Estimates, from a fitted model

# ML-estimated low-frequency dielectric constant; ML-estimated thermal conductivity [W/(cm K)]; ML-estimated atomic volume [Å³ per atom]; ML-estimated bulk modulus [GPa]
B3Be2NaO7, 5.6 0.0327 9.96 49.7
barium bromochloride (BaBrCl), 8.0 0.0105 31.3 31.6
Bi4Ru2O11, 45.3 0.0233 13.57 86
NbSnBiO6, 53 0.0217 13.30 137
NaBC, 13.4 0.359 10.08 113
barium gadolinium tantalate (Ba2GdTaO6), 38.5 0.0283 15.35 148
CaTa2B2O9, 19.8 0.0258 11.46 123
BaAl2Si3P4O4, 10.3 0.0282 18.41 52
cobalt monofluoride (CoF), 7.8 0.122 11.43 105
Sc0.81Gd1.19S3, 22.4 0.0138 21.4 82
Sr4B2N4O, 13.1 0.0233 16.13 74
Tl0.1Cu0.9Br2, 7.8 0.0103 27.1 14.5
ScCrF5.4H0.6, 5.9 0.0260 13.56 58
FeP2F13, 3.92 0.0195 13.22 16.7
Sr2YbTaCe0.018O5.436S0.604, 25.6 0.0278 14.85 124
K2Er2Sn3C9S28, 8.1 0.0119 25.0 14.7